Cr₂MgTe₄ (Fd3̄m, no. 227) by ML-r2SCAN+rVV10, averaged at 300 K -> avg. mh* 0.92 mₑ
Mg₂BiNa₃O₆ (C2/m, no. 12) by ML-r²SCAN -> effective mass of a hole (m*h) 4.7 mₑ